# Surrogate-model predictions for possibly hypothetical materials (not calculations)

Crystal	Symmetry	Method	Formation enthalpy [eV atom⁻¹]
Nb3DySe6	P63/mcm	ML-r²SCAN	-1.4
Zn3Au2Cu9Pd2Sb2	P-3m1	ML-r²SCAN	-0.1
SnZn2IrSr	P4/mmm	ML-r²SCAN	-0.4
BaGa2SiSb2As2	P21/c	ML-r2SCAN+rVV10	-0.5
Cs4TlIn8Cu7Se2S16	Ima2	ML-HSE06	-0.7
C22H26Br2N2O2	P-1	ML-HSE06	-0.1
Hf2Cu2GeSiAs2	P-4m2	ML-r²SCAN	-0.6
In9Pd4Zn11	Cmmm	ML-r²SCAN	-0.2
NbCeSr2O6	C2/m	ML-r2SCAN+U	-3.4
Rb3DyV2O8	P-3m1	ML-r²SCAN	-2.8
MnFe3In4	P4/mmm	ML-r²SCAN	0.1
Sr2YCaAs4	P2/m	ML-r2SCAN+rVV10	-1.3
In4Sr2AsC3	P3m1	ML-r2SCAN+rVV10	-0.3
Ta2Te3	P-62c	ML-r2SCAN+rVV10	-0.3
SnBe4Ge3Sb3P5	P2221	ML-r²SCAN	-0.2
Cu2Sb3Te	P-3m1	ML-r2SCAN+D4	0.0